Surrogate-model predictions

With surrogate HSE06, we obtain for a single Sb atom replacing Al as a nearest neighbour of the Mg_La substitutional defect in rhombohedral perovskite LaAlO3 (remark: shallow levels aren't counted) a +2/+1 charge-state transition energy above the VBM of 0.12 eV. Calculations on the Ge_Si-H_i complex in 4H-SiC with ML-predicted HSE06 (remark: shallow levels aren't counted) yield a transition level above valence band (+1/-1) of 1.85 eV.